README: all listed values are machine-learned estimates of what the stated method would give and should not be cited as calculations or measurements. Some random noise has been added.

For Mn on Zn's site next to interstitial Ag in zinc-blende ZnS (F-43m), the surrogate DFT-HSE06 complex binding energy (neutral pair from neutral constituents, positive = bound) is about 0.71 eV.
System: a missing arsenic atom next to scandium on the boron site in cubic BAs; functional: surrogate DFT-HSE06; association energy (neutral defects, > 0 is attractive): 3.3 eV.
The surrogate DFT-HSE06 number for the complex binding energy for neutral defects (isolated defects minus complex) of Ti_i–N_i in beta-Si3N4 is 5.43 eV.
If surrogate DFT-HSE06 is used for P on O's site next to interstitial Cr in tetragonal SrTiO3 (I4/mcm), the resulting E$_{bind}$ for neutral pair from neutral constituents (positive means attraction) is about 3.46 eV.
This section concerns the first-neighbour pair formed by selenium on the S sublattice and one chlorine atom in place of a host S atom in single-layer MoS$_2$, whose association energy (energy released on pairing, with all species neutral) in surrogate DFT-HSE06 is about 0.5 eV.
For a system consisting of As on O's site next to Si on O's site in alpha-quartz GeO2 (P3121), the surrogate DFT-HSE06 binding energy (positive if they attract) (between neutral defects) is 1.0 eV.
For a system consisting of Fe on Zn's site next to interstitial Pd in zinc-blende ZnS (F-43m), the surrogate DFT-HSE06 Eb (neutral defects, positive = bound) is about 1.4 eV.
